Estimated by a model fitted to DFT

## cubic Nb(110)/trigonal SrSb2O6(10-12) interface
ML-r2SCAN+rVV10 results
remark: this method failed a lab check: work of separation
work of separation: 3.44 J/m²

## P63/mmc Tc(10-10) on I41/amd YSi2(103)
ML-r2SCAN+rVV10 results
work of separation: 3.63 J/m²

## rhombohedral Ni3Se2(01-12)/monoclinic As2S3(010) interface
ML-r2SCAN+rVV10 results
remark: this method failed a lab check: work of separation
work of separation: 0.42 J/m²

## rhombohedral RbYS2(0001)/tetragonal K2PdCl4(100) interface
ML-r2SCAN+rVV10 results
work of separation: 0.67 J/m²

## Ti-terminated Ti5Si3(0001) with a CoAl(110) overlayer
ML-r2SCAN+rVV10 results
remark: this method has passed no lab check, and failed one on pairs that react
work of separation: 3.12 J/m²

## HfSi(210) with a Re(0001) overlayer
ML-r2SCAN+rVV10 results
remark: this method has passed no lab check, and failed one on pairs that react
work of separation: 4.3 J/m²

## rhombohedral Ti5Al2C3(0001)/orthorhombic BiVO4(010) interface
ML-r2SCAN+rVV10 results
remark: this method failed a lab check: work of separation
work of separation: 3.64 J/m²

## KCl(001) with an Os(0001) overlayer
ML-r2SCAN+rVV10 results
remark: this method failed a lab check: a work of adhesion's change between two substrates
work of separation: 0.43 J/m²

## orthorhombic TaB(010)/tetragonal Ba4As2O(101) interface
ML-r2SCAN+rVV10 results
remark: this method failed a lab check: work of separation
work of separation: 1.52 J/m²

## cubic LaS(100)/cubic Nb(100) interface
ML-r2SCAN+rVV10 results
work of separation: 1.91 J/m²

## monoclinic TaAs2(20-1)/tetragonal Ti5Si4(101) interface
ML-r2SCAN+rVV10 results
work of separation: 2.71 J/m²

## cubic CoAl(100)/rhombohedral CuGaO2(01-12) interface
ML-r2SCAN+rVV10 results
remark: this method failed a lab check: work of separation
work of separation: 2.31 J/m²

## cubic ScAl3(100)/cubic NbO(100) interface
ML-r2SCAN+rVV10 results
work of separation: 3.87 J/m²

## C2/m Ta2Te3(20-1) on P42/mnm MoO2(100)
ML-r2SCAN+rVV10 results
work of separation: 0.35 J/m²

## β-silicon nitride-structured Si3N4(0001) with a La(001) overlayer
ML-r2SCAN+rVV10 results
remark: this method failed its lab check
work of separation: 2.62 J/m²

## hexagonal MgMoN2(0001)/rhombohedral CaPdF6(01-12) interface
ML-r2SCAN+rVV10 results
work of separation: 5.13 J/m²